Estimates, from a fitted model

compound | ML-estimated band gap [eV]
Ca3P1.9As0.1 1.78
HgBePO4F 4.31
KLiYb2F8 5.60
CuTa0.5Ru0.5O3 1.11
Hg3SbS4Br 2.27
CeNbSe4 (space group C2/c, no. 15) 1.08
Ti0.82Ge0.18O2 3.12
K2CuCl2F2 2.47